Estimated by a model fitted to DFT

o-hafnium(IV) oxide in Pca2_1, no. 29, Ta(Hf)-W(Hf)
functional: estimated HSE06 hybrid DFT
pairing energy (Ta(Hf)⁰ + W(Hf)³⁻ → (Ta(Hf)–W(Hf))³⁻, energy released on pairing): 0.6 eV

baddeleyite (zirconium(IV) oxide), Re(Zr)-O(i)
functional: estimated HSE06 hybrid DFT
pairing energy (Re(Zr)²⁺ + O(i)²⁻ → (Re(Zr)–O(i))⁰, energy released on pairing): 1.18 eV

alpha-Al2O3 in R-3c, Ge on Al's site next to interstitial C
functional: ML-HSE06 hybrid DFT
pairing energy (Ge(Al)⁺ + C(i)⁴⁺ → (Ge(Al)–C(i))⁵⁺, energy released on pairing): -2.19 eV

wurtzite aluminium nitride, S(N)-Sn(Al)
functional: ML-predicted HSE06 hybrid DFT
pairing energy (S(N)⁰ + Sn(Al)⁻ → (S(N)–Sn(Al))⁻, energy released on pairing): 1 eV

4H-carborundum, As(C)-Zr(C)
functional: estimated HSE06 hybrid DFT
pairing energy (Fermi level at the conduction band minimum, energy released on pairing): 0.01 eV

α-quartz silicon(IV) oxide, Al(Si)-Nb(Si)
functional: ML-predicted HSE06 hybrid DFT
pairing energy (Fermi level in the middle of the gap, energy released on pairing): 1.14 eV

calcium difluoride (CaF2) in Fm-3m, no. 225, Al(Ca)-Vac(Ca)
functional: ML-HSE06 hybrid DFT
pairing energy (Al(Ca)⁺ + Vac(Ca)⁺ → (Al(Ca)–Vac(Ca))²⁺, energy released on pairing): 0.22 eV

hexagonal La2O3 in P-3m1, Al on La's site next to P on La's site
functional: ML-HSE06 hybrid DFT
pairing energy (Al(La)⁰ + P(La)²⁻ → (Al(La)–P(La))²⁻, energy released on pairing): 0.42 eV

α-quartz GeO2 in P3121, In on Ge's site next to a vacancy of O
functional: ML-estimated HSE06 hybrid DFT
pairing energy (neutral defects, energy released on pairing): 2.5 eV

diamond (carbon), defect pair of a substitutional As impurity and a substitutional vanadium impurity
functional: estimated HSE06 hybrid DFT
pairing energy (As(C)⁺ + vanadium(C)⁰ → (As(C)–vanadium(C))⁺, energy released on pairing): -0.33 eV

diamond cubic elemental silicon, Co(i)-F(i)
functional: ML-HSE06 hybrid DFT
pairing energy (neutral defects, energy released on pairing): 1.57 eV

zinc-blende gallium(III) antimonide, Si(Ga)-K(i)
functional: ML-estimated HSE06 hybrid DFT
pairing energy (neutral defects, energy released on pairing): 0.01 eV

zinc-blende indium monophosphide in F-43m, no. 216, I(P)-O(i)
functional: ML-HSE06 hybrid DFT
pairing energy (I(P)⁰ + O(i)⁰ → (I(P)–O(i))⁰, energy released on pairing): 0.05 eV

monoclinic gallium sesquioxide, Zn(Ga)-Be(i)
functional: ML-estimated HSE06 hybrid DFT
pairing energy (neutral defects, energy released on pairing): 4.28 eV

alpha-germanium, defect pair of a substitutional Te impurity and vanadium at an interstitial site
functional: surrogate HSE06 hybrid DFT
pairing energy (Fermi level in the middle of the gap, energy released on pairing): -0.01 eV

2H-moly disulfide, Si(Mo)-Ti(Mo)
functional: estimated HSE06 hybrid DFT
pairing energy (Si(Mo)⁰ + Ti(Mo)⁻ → (Si(Mo)–Ti(Mo))⁻, energy released on pairing): 0.33 eV